Surrogate-model predictions for known or invented materials:

formula & functional & remark & mean bond length [Å] \\
\hline
amorphous P11Se73S16 & ML-r²SCAN+rVV10 & a learned potential made the glass & 2.291 \\